Estimates for ideal, clean interfaces

{"compound": "cubic Pd(100) grown on rhombohedral Bi2Te2Se(0001)", "method": "ML-estimated r2SCAN+rVV10", "remark": "this method failed a lab check: work of separation", "separation work [J m⁻²]": 1.58}